Values estimated by a neural network

[ML-r2SCAN+U] CoFe3O6 (space group P1): density = 5.3 g/cc
[ML-r2SCAN+rVV10 shifted to the HSE06 gap] Cs3H2Br (space group P-3m1): absorption threshold for vertical transitions at α = 1 μm⁻¹ = 3.9 eV
[ML-r2SCAN+U] Li2ZnW2O8 (space group P-1): predicted band gap including spin-orbit coupling = 3.8 eV
[ML-DFT (r2SCAN)] RhPt2 (space group Fddd): reflectivity (650 nm) = 78 %
[ML-hybrid DFT (HSE06)] AlSb2Te2HCl4 (space group C2/c): predicted minimum direct band gap with spin-orbit coupling = 1.3 eV
[ML-r2SCAN with HSE06 band edges] BaGeO3 (space group C2/c), Cl replacing O, at the chemical potential limit most favorable to the defect (remark: further charges may be stable): defect formation energy ΔHD,q (q = 0, EF = EV) = 2.3 eV
[ML-DFT (r2SCAN)] Sc3Co2Cu (space group P-3m1): plasmonic FOM (−Re ε/Im ε) at 633 nm = 0.0
[ML-r2SCAN+rVV10] LiMo3Se3 (space group P-3): density = 6.6 g/cc